| crystal | theory | density [g/cm³] |
|---|---|---|
| Ge5Si10Te75S10 glass (at.%) | an ML model of a learned potential | 5.0 |